NdEuB2O [P-6m2] was studied in ML-r²SCAN (remark: 4f moments left out), where its net magnetic moment μ equals 0.75 Bohr magnetons per atom.

Mo<sub>2</sub>Zn<sub>3</sub>Ge [P4<sub>1</sub>32] was studied in ML-r²SCAN, where its σ<sub>abs</sub>/V for a small spherical nanoparticle in water at λ = 700–1350 nm equals 4.6 μm²/μm³.

Within ML-r2SCAN+U shifted to the HSE06 gap, Nd<sub>2</sub>TiFe<sub>2</sub>NiO<sub>8</sub> [P1] (remark: 4f levels left out) is found to have a predicted absorption onset energy minus bandgap of 0.16 eV.

La<sub>2</sub>FeO [P3<sub>2</sub>21] was studied in ML-r²SCAN, where its stiffness matrix element C<sub>13</sub> equals 41 GPa.

Within ML-r²SCAN, K<sub>5</sub>Pr<sub>4</sub>Si<sub>4</sub>O<sub>16</sub>F [I-4] is found to have a largest longitudinal piezoelectric charge coefficient of 1 pC/N.

Within ML-r²SCAN, Bi<sub>8</sub>V [P-43m] is found to have an interband ε<sub>2</sub> at 5 eV of 5.0.

CaPuO<sub>4</sub> [P-1] was studied in ML-r2SCAN+U shifted to the HSE06 gap, where its optical anisotropy Δn in the long-wavelength limit equals 0.3.

Within ML-r2SCAN+U, Nb2Ga2Fe3Te2O18 [Amm2] is found to have a MFA critical temperature T<sub>c</sub> of 195 K.